{"formula": "Mg2Rh4ZnGa3", "sg": "P-4m2", "xc": "ML-DFT-r2SCAN", "C_abs/V of a small sphere in water (400–700 nm) [μm²/μm³]": 19.5}
{"formula": "tetragonal Zn3Pt4Ni", "sg": "P4/mmm, tetragonal", "xc": "ML-DFT-r2SCAN", "C_abs/V of a small sphere in water (400–700 nm) [μm²/μm³]": 16.0}
{"formula": "LaGaBiO2", "sg": "I4mm", "xc": "ML-DFT-r2SCAN", "C_abs/V of a small sphere in water (400–700 nm) [μm²/μm³]": 18.8}
{"formula": "orthorhombic VTaBi2N5", "sg": "Cmc21, orthorhombic", "xc": "ML-DFT-r2SCAN", "C_abs/V of a small sphere in water (400–700 nm) [μm²/μm³]": 8.31}
{"formula": "tetragonal ordered Mg0.2Zn0.8Si", "sg": "P4/mmm, tetragonal", "xc": "ML-DFT-r2SCAN", "C_abs/V of a small sphere in water (400–700 nm) [μm²/μm³]": 9.3}
{"formula": "monoclinic Rh5Pd2Sn4Ni5", "sg": "C2/m, monoclinic", "xc": "ML-DFT-r2SCAN", "C_abs/V of a small sphere in water (400–700 nm) [μm²/μm³]": 17.2}
{"formula": "orthorhombic FeZn2V15", "sg": "Cmmm, orthorhombic", "xc": "ML-DFT-r2SCAN", "C_abs/V of a small sphere in water (400–700 nm) [μm²/μm³]": 11.5}
{"formula": "MoPt2Ge3", "sg": "Pmc21", "xc": "ML-DFT-r2SCAN", "C_abs/V of a small sphere in water (400–700 nm) [μm²/μm³]": 9.4}
{"formula": "hexagonal Zr5Ge3Si", "sg": "P63/mcm, hexagonal", "xc": "ML-DFT-r2SCAN", "C_abs/V of a small sphere in water (400–700 nm) [μm²/μm³]": 12.3}
{"formula": "monoclinic Ag9InLaP6", "sg": "C2, monoclinic", "xc": "ML-DFT-r2SCAN", "C_abs/V of a small sphere in water (400–700 nm) [μm²/μm³]": 11.6}
{"formula": "tetragonal BiPd4Ba2P3", "sg": "P-4m2, tetragonal", "xc": "ML-r2SCAN+rVV10", "C_abs/V of a small sphere in water (400–700 nm) [μm²/μm³]": 26.6}
{"formula": "tetragonal InCu2Ti2", "sg": "P42/mnm, tetragonal", "xc": "ML-DFT-r2SCAN", "C_abs/V of a small sphere in water (400–700 nm) [μm²/μm³]": 15.7}
{"formula": "orthorhombic InMg11Ca4Sr3", "sg": "C222, orthorhombic", "xc": "ML-DFT-r2SCAN", "C_abs/V of a small sphere in water (400–700 nm) [μm²/μm³]": 28.6}
{"formula": "WMo6Cr", "sg": "P4/mmm", "xc": "ML-DFT-r2SCAN", "C_abs/V of a small sphere in water (400–700 nm) [μm²/μm³]": 9.0}
{"formula": "monoclinic In2AgY2", "sg": "Cm, monoclinic", "xc": "ML-DFT-r2SCAN", "C_abs/V of a small sphere in water (400–700 nm) [μm²/μm³]": 20.2}
{"formula": "orthorhombic InAu2Ag3La2", "sg": "Pmm2, orthorhombic", "xc": "ML-DFT-r2SCAN", "C_abs/V of a small sphere in water (400–700 nm) [μm²/μm³]": 25.2}